Predictions of a model fitted to DFT for possibly hypothetical materials:

Within ML-r2SCAN meta-GGA, a-FeGeB (atomic ratio Fe:Ge:B = 70:6:24) (remark: a learned potential made the glass; the modulus is about 15% above a fully relaxed glass's) is found to have a tensile modulus of 176 GPa.
amorphous Te71Fe20Ta9 oxide was studied in ML-r2SCAN+rVV10 (remark: a learned potential made the glass), where its tensile modulus equals 52 GPa.
Within ML-r2SCAN+rVV10, non-crystalline Zr–Hf–Nb–O (17.7 at.% Zr, 7.4 at.% Hf, 7.1 at.% Nb and 67.8 at.% O) (remark: a learned potential made the glass) is found to have a tensile modulus of 128 GPa.
amorphous Mg61Ni39 oxynitride with 26% N was studied in ML-r2SCAN+rVV10 (remark: a learned potential made the glass), where its tensile modulus equals 115 GPa.
Within ML-r2SCAN+rVV10, amorphous Ge29As71 (remark: a learned potential made the glass) is found to have a tensile modulus of 40 GPa.
non-crystalline Si–Al–B–O–N (34.3 at.% Si, 3.5 at.% Al, 1.6 at.% B, 29.1 at.% O and 31.5 at.% N) was studied in ML-r2SCAN+rVV10 (remark: a learned potential made the glass), where its tensile modulus equals 166 GPa.
Within ML-r2SCAN+rVV10, non-crystalline GeSbSe (atomic ratio Ge:Sb:Se = 7:17:76) (remark: a learned potential made the glass) is found to have a tensile modulus of 16 GPa.
non-crystalline AsTeSe (atomic ratio As:Te:Se = 65:15:20) was studied in ML-r2SCAN+rVV10 (remark: a learned potential made the glass), where its tensile modulus equals 21 GPa.
Within ML-r2SCAN+rVV10, amorphous Ga28Se54Te18 (remark: a learned potential made the glass) is found to have a tensile modulus of 25 GPa.
Within ML-r2SCAN+rVV10, non-crystalline Si–Al–Ba–O (24 at.% Si, 8.6 at.% Al, 3.2 at.% Ba and 64.2 at.% O) (remark: a learned potential made the glass) is found to have a tensile modulus of 67 GPa.
Within ML-r2SCAN+rVV10, non-crystalline Al–Zr–O (37.2 at.% Al, 2.4 at.% Zr and 60.5 at.% O) (remark: a learned potential made the glass) is found to have a tensile modulus of 162 GPa.
Within ML-r2SCAN+rVV10, non-crystalline SiCN:H (21 at.% Si, 54 at.% C, 8 at.% N and 17 at.% H, 2.309 g/cc) (remark: a learned potential made the glass) is found to have a tensile modulus of 179 GPa.
Within ML-r2SCAN meta-GGA, amorphous Co24B70Sc6 (remark: a learned potential made the glass; the modulus is about 15% above a fully relaxed glass's) is found to have a tensile modulus of 233 GPa.
Within ML-r2SCAN+rVV10, non-crystalline N:H (45 at.% N and 55 at.% H, 2.215 g/cc) (remark: a learned potential made the glass) is found to have a tensile modulus of 149 GPa.
a-FeMoCrB (atomic ratio Fe:Mo:Cr:B = 56:11:6:27) was studied in ML-r2SCAN meta-GGA (remark: a learned potential made the glass; the modulus is about 15% above a fully relaxed glass's), where its tensile modulus equals 190 GPa.
Within ML-r2SCAN+rVV10, amorphous W47Nb40B13 oxide (remark: a learned potential made the glass) is found to have a tensile modulus of 41 GPa.
Within ML-r2SCAN+rVV10, non-crystalline Si–Al–O–N (34 at.% Si, 7 at.% Al, 20.1 at.% O and 38.9 at.% N) (remark: a learned potential made the glass) is found to have a tensile modulus of 200 GPa.
Within ML-r2SCAN+rVV10, non-crystalline Ge–Al–Zr–O–N (26.5 at.% Ge, 7.3 at.% Al, 2.5 at.% Zr, 52.8 at.% O and 10.8 at.% N) (remark: a learned potential made the glass) is found to have a tensile modulus of 86 GPa.
Within ML-r2SCAN+rVV10, non-crystalline NiInTeSe (atomic ratio Ni:In:Te:Se = 19:3:37:41) (remark: a learned potential made the glass) is found to have a tensile modulus of 23 GPa.
non-crystalline Te–Ti–P–Zr–O (19.6 at.% Te, 6.2 at.% Ti, 4.2 at.% P, 2.6 at.% Zr and 67.4 at.% O) was studied in ML-r2SCAN+rVV10 (remark: a learned potential made the glass), where its tensile modulus equals 55 GPa.
Within ML-r2SCAN+rVV10, non-crystalline Zr–Ti–Te–O (13.7 at.% Zr, 13.7 at.% Ti, 6 at.% Te and 66.7 at.% O) (remark: a learned potential made the glass) is found to have a tensile modulus of 103 GPa.
non-crystalline Lu–Si–Ti–O (21 at.% Lu, 12.5 at.% Si, 3.3 at.% Ti and 63.2 at.% O) was studied in ML-r2SCAN+rVV10 (remark: a learned potential made the glass), where its tensile modulus equals 101 GPa.
non-crystalline HfPN (atomic ratio Hf:P:N = 57:18:25) was studied in ML-r2SCAN meta-GGA (remark: a learned potential made the glass; the modulus is about 15% above a fully relaxed glass's), where its tensile modulus equals 173 GPa.
amorphous Hf56Al24Si20 oxynitride with 46% N was studied in ML-r2SCAN+rVV10 (remark: a learned potential made the glass), where its tensile modulus equals 163 GPa.